Approximate values from a learned model for materials that may not exist (not simulated directly):

Crystal & Symmetry & Functional & Interband part of Im ε(ω) at a photon energy of 0.75 eV \\
\hline
Mo$_{4}$SbC$_{3}$ & P6$_{3}$/mmc, no. 194 & ML-r2SCAN & 61 \\
Zr$_{2}$Ta & I4/mmm, no. 139 & ML-r2SCAN & 55 \\
Rh$_{2}$InSn & I4/mmm, no. 139 & ML-r2SCAN & 16 \\
La$_{2}$Sc$_{3}$Ga$_{2}$Pd$_{3}$Au$_{4}$ & Amm2, no. 38 & ML-r2SCAN & 48 \\
CaAg8Ga4 & I4/mmm & ML-r2SCAN & 62 \\
SrRuSi$_{3}$ & I4mm, no. 107 & ML-r2SCAN & 54 \\
Zn$_{4}$Ir$_{5}$Pd$_{3}$Pt$_{2}$ & P$\bar{4}$m2, no. 115 & ML-r2SCAN & 86 \\
Au$_{2}$NiAl & I4/mmm, no. 139 & ML-r2SCAN & 24 \\
MnAu8In2 & Immm & ML-r2SCAN & 61 \\
Sr$_{2}$InAg$_{3}$ & Cm, no. 8 & ML-r2SCAN & 43 \\
MgPt4Cu6 & P-6m2 & ML-r2SCAN & 54 \\
Sc$_{3}$Au$_{4}$Ge$_{2}$Si$_{2}$ & Immm, no. 71 & ML-r2SCAN & 24 \\
Ca$_{3}$Pt$_{8}$In & P3, no. 143 & ML-r2SCAN & 51 \\
AgTiGe$_{3}$ & I4mm, no. 107 & ML-r2SCAN & 44 \\
SrCaPt$_{2}$Al$_{4}$ & Amm2, no. 38 & ML-r2SCAN & 39 \\
S14InGe & P4/mmm & ML-r2SCAN & 2.0 \\